Estimated by a model fitted to DFT

| compound | space group | case | theory | remark | result |
|---|---|---|---|---|---|
| alpha-aluminum oxide | - | Fe–Mg complex (Fe_Al–Mg_Al) | surrogate HSE06 | - | binding energy (Fe_Al^{0} + Mg_Al^{-} ⇌ (Fe_Al–Mg_Al)^{-}, positive = bound) 0.11 eV |
| diamond cubic Si | Fd-3m | vacancy of Si next to interstitial Ni | ML-estimated HSE06 | shallow levels aren't counted | (2−/−) CTL below the CBM 0.17 eV |